Within ML-r²SCAN+rVV10, AgNiAs2S6 [P2/c] (remark: without LO-TO splitting) is found to have a maximum zone-center phonon frequency (no LO-TO splitting) of 403 1/cm.
Within ML-r²SCAN+rVV10, Cs<sub>2</sub>Sc<sub>2</sub>PaS<sub>6</sub> [C2/m, No. 12] (remark: without LO-TO splitting) is found to have a maximum zone-center phonon frequency (no LO-TO splitting) of 335 1/cm.
rubidium oxide [R-3m, No. 166] was studied in ML-r²SCAN+rVV10 (remark: without LO-TO splitting), where its maximum zone-center phonon frequency (no LO-TO splitting) equals 251 1/cm.
Within ML-r2SCAN, HfAl<sub>3</sub>Fe<sub>17</sub>Sn [Fm-3m, No. 225] (remark: without LO-TO splitting) is found to have a maximum zone-center phonon frequency (no LO-TO splitting) of 349 1/cm.
Within ML-r²SCAN+U, Ga4P2O9 [P-3c1] (remark: without LO-TO splitting) is found to have a maximum zone-center phonon frequency (no LO-TO splitting) of 997 1/cm.
AlO(OH) [Pmn21] was studied in ML-r2SCAN (remark: without LO-TO splitting), where its maximum zone-center phonon frequency (no LO-TO splitting) equals 2814 1/cm.
RuIr3Te8 [P-3m1] was studied in ML-r2SCAN (remark: without LO-TO splitting), where its maximum zone-center phonon frequency (no LO-TO splitting) equals 212 1/cm.
Li<sub>2</sub>V<sub>4</sub>FeO<sub>12</sub> [P-1, No. 2] was studied in ML-r²SCANh (remark: without LO-TO splitting), where its maximum zone-center phonon frequency (no LO-TO splitting) equals 989 1/cm.
Ga<sub>4</sub>Te<sub>7</sub>Au<sub>2</sub> [P1, No. 1] was studied in ML-r²SCAN+rVV10 (remark: without LO-TO splitting), where its maximum zone-center phonon frequency (no LO-TO splitting) equals 229 1/cm.
ordered Ge<sub>0.5</sub>Sn<sub>0.5</sub>VO<sub>4</sub> [Cmmm, No. 65] was studied in ML-r²SCAN+U (remark: without LO-TO splitting), where its maximum zone-center phonon frequency (no LO-TO splitting) equals 813 1/cm.
Ca3CoWO6 [C2/c, monoclinic] was studied in ML-r²SCAN+U (remark: without LO-TO splitting), where its maximum zone-center phonon frequency (no LO-TO splitting) equals 744 1/cm.
Sc2Se2S [C2/m] was studied in ML-r2SCAN (remark: without LO-TO splitting), where its maximum zone-center phonon frequency (no LO-TO splitting) equals 331 1/cm.